| formula | space group | functional | bare intraband plasma frequency ħω_p [eV] |
|---|---|---|---|
| Al2Rh2Mg3 | Cmmm | ML-DFT (r2SCAN) | 5.22 |
| Ti2NiIr9 | P4/mmm | ML-DFT (r2SCAN) | 4.82 |
| SnIn4HgTe8 | R3m | ML-DFT (r2SCAN) | 1.65 |
| SrRaIr2Sn | Imm2 | ML-DFT (r2SCAN) | 3.13 |
| Ga2Mn5La | Immm | ML-DFT (r2SCAN) | 2.28 |
| IrRuNiCr | F-43m | ML-DFT (r2SCAN) | 5.47 |
| Ni4Y3Si4 | Immm | ML-DFT (r2SCAN) | 3.72 |
| NiRuGaSi | F-43m | ML-DFT (r2SCAN) | 5.53 |
| Ga2InCoBa | Imm2 | ML-DFT (r2SCAN) | 2.31 |
| MoSc | Pm-3m | ML-DFT (r2SCAN) | 5.89 |
| La5NiAu2 | Pbam | ML-DFT (r2SCAN) | 2.28 |
| Cu2TaTiGe4 | P4mm | ML-DFT (r2SCAN) | 2.98 |